Estimated by a model fitted to DFT

film of YMg(100) on perovskite CaSnO3(100)
functional: estimated r²SCAN+rVV10
remark: this method failed a lab check: work of separation
work of separation: 3.84 J/m2

film of AlInAs2(100) [zincblende (110)] on KMgF3(100)
functional: estimated r²SCAN+rVV10
work of separation: 0.46 J/m2